Machine-learning estimates, not calculations

4H-SiC, As replacing a C atom paired with substitutional Cl on the C sublattice
functional: estimated HSE06
complex binding energy, As_C(+1) + Cl_C(0) → As_C–Cl_C(+1): -0.07 eV